Ba3Y3AgS8 (space group R-3m) by ML-r²SCAN shifted to the HSE06 gap -> n (E ∥ c, λ = 589 nm) 2.37
CdSmCsSe₃ (space group Cmcm) by ML-r²SCAN+rVV10 shifted to the HSE06 gap -> n (E ∥ c, λ = 589 nm) 2.54
C₄H₅BK₂O₇ (space group P2₁2₁2₁) by ML-r²SCAN shifted to the HSE06 gap -> n (E ∥ c, λ = 589 nm) 1.54
TlVBr3 (space group P63/mmc) by ML-r²SCAN+U+rVV10 shifted to the HSE06 gap -> n (E ∥ c, λ = 589 nm) 2.15
Fe₃Mn₂F₁₀ (space group Cmce) by ML-r²SCAN shifted to the HSE06 gap -> n (E ∥ c, λ = 589 nm) 1.55
Cs2LiAgSe2 (space group Ibam) by ML-r²SCAN shifted to the HSE06 gap -> n (E ∥ c, λ = 589 nm) 2.38
AuFeO₃ (space group R-3c) by ML-r²SCAN+U shifted to the HSE06 gap -> n (E ∥ c, λ = 589 nm) 3.14
GaAuCaO₄ (space group P2₁2₁2₁) by ML-r²SCAN shifted to the HSE06 gap -> n (E ∥ c, λ = 589 nm) 2.12
KClF₂ (space group R-3m) by ML-r²SCAN shifted to the HSE06 gap -> n (E ∥ c, λ = 589 nm) 1.83
FeCuF₆ (space group Immm) by ML-r²SCAN+U shifted to the HSE06 gap -> n (E ∥ c, λ = 589 nm) 1.88
ZnBaPH (space group P3m1) by ML-r²SCAN shifted to the HSE06 gap -> n (E ∥ c, λ = 589 nm) 2.94
Ca₂Rb₂BrCl₅ (space group Amm2) by ML-r²SCAN shifted to the HSE06 gap with spin–orbit coupling -> n (E ∥ c, λ = 589 nm) 1.66
WK₆Te₄ (space group P6₃mc) by ML-r²SCAN+rVV10 shifted to the HSE06 gap -> n (E ∥ c, λ = 589 nm) 2.16
Be₂LiCs₃H₈ (space group P-3m1) by ML-r²SCAN shifted to the HSE06 gap -> n (E ∥ c, λ = 589 nm) 1.74
MnH₂F₂ (space group Cccm) by ML-r²SCAN+U+rVV10 shifted to the HSE06 gap -> n (E ∥ c, λ = 589 nm) 1.49
CuCa₃O₄ (space group P4/mmm) by ML-r²SCAN+rVV10 shifted to the HSE06 gap -> n (E ∥ c, λ = 589 nm) 1.94
NiMg₃Ca₃SrO₈ (space group Cmcm) by ML-r²SCAN+U shifted to the HSE06 gap -> n (E ∥ c, λ = 589 nm) 1.85
MgRb₂H₄ (space group I4₁/acd) by ML-r²SCAN shifted to the HSE06 gap -> n (E ∥ c, λ = 589 nm) 1.78
SrGeCl₂ (space group R3m) by ML-r²SCAN+rVV10 shifted to the HSE06 gap -> n (E ∥ c, λ = 589 nm) 2.21
PdZnCu₂O₄ (space group Cmmm) by ML-r²SCAN+U shifted to the HSE06 gap -> n (E ∥ c, λ = 589 nm) 2.86
Na2SnTeO6 (space group P-31c) by ML-r²SCAN shifted to the HSE06 gap -> n (E ∥ c, λ = 589 nm) 1.71
NaCd2GaF8 (space group Cmmm) by ML-r²SCAN shifted to the HSE06 gap -> n (E ∥ c, λ = 589 nm) 1.47
CeSrN₂ (space group R-3m) by ML-r²SCAN shifted to the HSE06 gap -> n (E ∥ c, λ = 589 nm) 2.98
Ba₂NdC₂O₆F₃ (space group Pbcn) by ML-r²SCAN shifted to the HSE06 gap -> n (E ∥ c, λ = 589 nm) 1.65